Estimated by a model fitted to DFT

formula, theory, remark, result
Rh (111) on top of BeS (100), surrogate r2SCAN+rVV10, this method failed a lab check: work of separation, work of interfacial separation 1.92 J/m^2
Sc3InN (110) on top of PdCu3 (100), surrogate r2SCAN+rVV10, -, work of interfacial separation 2.82 J/m^2
In (101) on top of PtSn (10-10), surrogate r2SCAN+rVV10, -, work of interfacial separation 1.54 J/m^2
SrSn (111) on top of α-W (100), surrogate r2SCAN+rVV10, -, work of interfacial separation 2.48 J/m^2
Rb2Se (110) on top of rhombohedral BaTiO3 (11-20), surrogate r2SCAN+rVV10, -, work of interfacial separation 0.77 J/m^2
Pm-3m TiTc(110) on P4/mmm FePd(001), surrogate r2SCAN+rVV10, -, work of interfacial separation 5.09 J/m^2
F-43m CuCl(110) on I-42d AgGaTe2(110), surrogate r2SCAN+rVV10, -, work of interfacial separation 0.21 J/m^2
LiO (0001) on top of rhombohedral MoS2 (0001), surrogate r2SCAN+rVV10, -, work of interfacial separation 0.45 J/m^2
Ir (110) on top of TmIn3 (111), surrogate r2SCAN+rVV10, -, work of interfacial separation 3.89 J/m^2
SrN2O6 (110) on top of RbNdO2 (10-14), surrogate r2SCAN+rVV10, -, work of interfacial separation 0.69 J/m^2
SrHfO3 (001) (orthorhombic perovskite type)–TiN (001) interface, surrogate r2SCAN+rVV10, this method failed a lab check: a work of adhesion's change between two substrates, work of separation (WoS) 1.17 J/m^2
KI (110) on top of LiZnP (110), surrogate r2SCAN+rVV10, -, work of interfacial separation 0.38 J/m^2
NiAl(110) on RuO2(100) (rutile structure), surrogate r2SCAN+rVV10, "this method has passed no lab check, and failed one on pairs that react", work of separation (WoS) 2.86 J/m^2
SrSn (001) on top of KO (111), surrogate r2SCAN+rVV10, this method failed a lab check: work of separation, work of interfacial separation 0.34 J/m^2
V-ended V3Si (111) (A15 type)–Rh (001) interface, surrogate r2SCAN+rVV10, "this method has passed no lab check, and failed one on pairs that react", work of separation (WoS) 5.75 J/m^2
ThSe (100) on top of LaCu2 (10-11), surrogate r2SCAN+rVV10, -, work of interfacial separation 1.33 J/m^2
RbCl (110) on top of CeO2 (111), surrogate r2SCAN+rVV10, -, work of interfacial separation 0.35 J/m^2
BiPO4 (10-10) on top of ZrGeO4 (112), surrogate r2SCAN+rVV10, -, work of interfacial separation 1.36 J/m^2
NiB (010) on top of cubic NbN (100), surrogate r2SCAN+rVV10, -, work of interfacial separation 2.06 J/m^2
I4/mmm TiAl3(112) on R-3m Y2C(10-14), surrogate r2SCAN+rVV10, -, work of interfacial separation 2.2 J/m^2
NbSb2 (001) on top of ScTaO4 (110), surrogate r2SCAN+rVV10, this method failed a lab check: work of separation, work of interfacial separation 1.55 J/m^2
Fe3Al (111) on top of Rb2TeCl6 (111), surrogate r2SCAN+rVV10, this method failed a lab check: work of separation, work of interfacial separation 1.21 J/m^2
I4/mmm Y2BiO2(103) on I4/mmm Pt2Si(100), surrogate r2SCAN+rVV10, -, work of interfacial separation 1.79 J/m^2
Au (111) on top of ThNi2 (10-11), surrogate r2SCAN+rVV10, -, work of interfacial separation 2.96 J/m^2
TaN (10-10) (P-6m2) on top of K2Te (111), surrogate r2SCAN+rVV10, this method failed a lab check: work of separation, work of interfacial separation 0.39 J/m^2
Nb3Ge (110) on top of Ag (100), surrogate r2SCAN+rVV10, -, work of interfacial separation 2.75 J/m^2
ZrGe (001) on top of ScAlO3 (100), surrogate r2SCAN+rVV10, this method failed a lab check: work of separation, work of interfacial separation 1.38 J/m^2
Sr (0001) on top of Mg (10-11), surrogate r2SCAN+rVV10, -, work of interfacial separation 1.11 J/m^2
hexagonal Co (10-10) on top of AgCuS (010), surrogate r2SCAN+rVV10, this method failed a lab check: work of separation, work of interfacial separation 2.2 J/m^2
trigonal La2O3 (01-11) on top of In6S7 (101), surrogate r2SCAN+rVV10, -, work of interfacial separation 0.82 J/m^2
HfTe3 (001) on top of Pd2Ge (10-10), surrogate r2SCAN+rVV10, -, work of interfacial separation 1.09 J/m^2
Au (110) on top of Sr (10-11), surrogate r2SCAN+rVV10, -, work of interfacial separation 2.82 J/m^2